Within ML-r2SCAN+rVV10, the triclinic MnCe₂O₆ (011̄) surface (P1̄) is found to have an IP of 6.72 eV.
Within ML-HSE06, a (112̄0) slab of hexagonal tin(IV) nitride (Sn₃N₄) (P6₃/m) (from the bulk band edges) is found to have an IP of 6.32 eV.
Within ML-r2SCAN with HSE06 band edges, Mn on Sn's site in SrSn(PO4)2 (C2/c) (remark: further charges may be stable) is found to have a (0/1−) CTL above the VBM of 2.99 eV.
Within ML-r2SCAN+rVV10, a-Hf₀.₈₄Ba₀.₁₆O₁.₈₄ (remark: a learned potential made the glass) is found to have an elastic modulus of 116 GPa.
Within ML-r2SCAN, rhombohedral Mo₄TlNb₂S₈ (R3̄) is found to have a rigidity modulus of 33.5 GPa.
a-Si₀.₆Na₀.₄O₁.₄ was studied in ML-r2SCAN with HSE06's shift (remark: a learned potential made the glass; this method failed a lab check), where its predicted Tauc gap equals 5.65 eV.
the monoclinic Pt₃Zn₂O₈ (100) surface (C2/m) was studied in ML-r2SCAN, where its N adsorption energy (r2SCAN) equals 3.01 eV.
a hexagonal Be(0001) contact on monoclinic Ba₃As₁₄(001) was studied in ML-r2SCAN+rVV10 with HSE06 band edges (remark: this method failed a lab check), where its Schottky barrier height for electrons equals 0.76 eV.
the rhombohedral Bi₂ZnHf₆ (0001) surface (R3̄m) was studied in ML-PBEsol, where its work function φ equals 3.80 eV.
Within ML-HSE06, trigonal AlGdTeO₆ (P3̄1c) is found to have a predicted band gap of 5.59 eV.
a-Ge₀.₂₂As₀.₀₉Sb₀.₁₅Te₀.₄₇Se₀.₀₇ was studied in ML-HSE06 (remark: a learned potential made the glass), where its predicted band gap Eg excluding band-tail states equals 1.31 eV.
Within ML-r2SCAN, the neutral V(Ag) defect in cubic AgInGe₂Se₃S₅ (I4̄3m) (Ag-rich conditions) is found to have a ΔEf of 1.14 eV.
a M'-GdTaO₄(001)/pyrochlore Ca₂Nb₂O₇(110) heterostructure was studied in ML-r2SCAN+rVV10 with HSE06 band edges (remark: 4f levels left out), where its valence-band offset (GdTaO₄ minus Ca₂Nb₂O₇) equals -1.58 eV.
Within ML-r2SCAN+rVV10 with HSE06 band edges, P63/mmc Mg(0001) on P-4m2 AlInAs2(100) [zincblende (110)] (remark: this method failed a lab check) is found to have a Schottky barrier height for electrons of 0.47 eV.
the monoclinic CuNiCo₆B₄ (001) surface (Pm) was studied in ML-r2SCAN, where its surface formation energy equals 2.66 J m-2.
Mg4Sb3 (R-3m) was studied in ML-rev-vdW-DF2, where its predicted band gap equals 0.00 eV.
Within ML-HSE06+SOC, the In₀.₃₁₂₅Ga₀.₆₈₇₅P₀.₈₇₅Sb₀.₁₂₅/AlGaAs (Al content 18.75%) heterojunction, (001) orientation, at the in-plane lattice constant of GaP (remark: this method failed a lab check) is found to have a valence-band offset (In₀.₃₁₂₅Ga₀.₆₈₇₅P₀.₈₇₅Sb₀.₁₂₅ minus Al₀.₁₈₇₅Ga₀.₈₁₂₅As) of 0.02 eV.
Within ML-r2SCAN, the neutral V(Ir) defect in orthorhombic Ir₂Ti₂Li (Immm) (Ir-rich conditions) is found to have a ΔEf of 2.91 eV.
The Rh(Ga) defect in cubic Ga₃InP₄ (P4̄3m) was studied in an ML model of the study of a defect (r2SCAN, against HSE06's band edges) (remark: further charges may be stable), where its defect formation energy (DFE) with EF at the center of the band gap, under defect-favoring growth conditions equals 2.24 eV.
La3Co4Sn4 (Immm) was studied in ML-r2SCAN, where its bulk modulus B equals 74 GPa.
Within ML-r2SCAN+rVV10, Hf(0001) on SrHfO3(001) (orthorhombic perovskite structure) (remark: this method failed a lab check) is found to have a work of separation of 2.13 J m-2.
1L-ZrS₂ on a TaS₂ electrode was studied in ML-r2SCAN+rVV10, where its Wad (unrelaxed) equals 0.26 J m-2.
Within ML-r2SCAN+rVV10, a dilute Ru dopant in monoclinic bismuth (Bi) (C2/m) is found to have a solution enthalpy referenced to the pure solute element of 1.94 eV.
tetragonal SnGaAuPdBa (P4/nmm) was studied in ML-r2SCAN, where its predicted band gap equals 0.00 eV.